Machine-learning estimates, not calculations

formula; theory; remark; work of separation W_sep [J/m^2]
hexagonal ZrNi3(10-10)/hexagonal CdS(10-10) junction; ML-predicted r²SCAN+rVV10; this method failed a lab check: work of separation; 1.9
hexagonal Nb2AlC(0001)/cubic ZnS(110) junction; ML-predicted r²SCAN+rVV10; this method failed a lab check: work of separation; 2.9
tetragonal NbP(001)/face-centered cubic Ni(110) junction; ML-predicted r²SCAN+rVV10; -; 4.5
hexagonal Ti(10-11)/orthorhombic Ru2Si(010) junction; ML-predicted r²SCAN+rVV10; -; 5.3
I4/mcm RbN3(001) on Fm-3m CoO(100); ML-predicted r²SCAN+rVV10; -; 0.6
tetragonal PdHg(110)/trigonal Er2O2Se(0001) junction; ML-predicted r²SCAN+rVV10; this method failed a lab check: work of separation; 0.7
Cu(001) on BaF2(111) (fluorite structure); ML-predicted r²SCAN+rVV10; this method failed a lab check: a work of adhesion's change between two substrates; 0.5
tetragonal ZnGa2Se4(100)/tetragonal Bi2OS2(001) junction; ML-predicted r²SCAN+rVV10; -; 0.2
Im-3m Ir3Ge7(100) on P4/mmm FeNi(001); ML-predicted r²SCAN+rVV10; -; 3.2
tetragonal CuInS2(110)/hexagonal TlInS2(0001) junction; ML-predicted r²SCAN+rVV10; -; 0.3
P4/mmm MnIr(110) on Fm-3m Co2MnAl(111); ML-predicted r²SCAN+rVV10; -; 4.6
Fm-3m NbN(100) on I4/mcm SrS2(001); ML-predicted r²SCAN+rVV10; this method failed a lab check: work of separation; 2
trigonal TiTe2(0001)/hexagonal AuSn(10-10) junction; ML-predicted r²SCAN+rVV10; -; 0.5
CsCl-type SmRh(100)/orthorhombic SrNbO3(101) junction; ML-predicted r²SCAN+rVV10; -; 3.1
hexagonal LaCu2(10-11)/rhombohedral RbSmSe2(0001) junction; ML-predicted r²SCAN+rVV10; this method failed a lab check: work of separation; 0.4
P63/mmc Be(0001) on Fm-3m MgS(100); ML-predicted r²SCAN+rVV10; this method failed a lab check: work of separation; 0.4
bcc Nb(110)/cubic CsF(100) junction; ML-predicted r²SCAN+rVV10; this method failed a lab check: work of separation; 0.5
orthorhombic Si2CN4(100)/chalcopyrite CuAlTe2(110) junction; ML-predicted r²SCAN+rVV10; -; 0.8
hexagonal NiSb(0001)/α-MoGe2(100) junction; ML-predicted r²SCAN+rVV10; -; 3.2
P63/mmc Nb2GaC(0001) on P63/mmc CaIn2P2(0001); ML-predicted r²SCAN+rVV10; this method failed a lab check: work of separation; 2.9
trigonal NiTe2(0001)/fcc Pd(100) junction; ML-predicted r²SCAN+rVV10; -; 2.4
monoclinic SrNb2O6(010)/half-Heusler ZrCoBi(110) junction; ML-predicted r²SCAN+rVV10; -; 1.5
hexagonal CaIn2P2(10-10)/trigonal CaI2(0001) junction; ML-predicted r²SCAN+rVV10; -; 0.2
cubic SrS(100)/cubic SrSe(100) junction; ML-predicted r²SCAN+rVV10; -; 1.1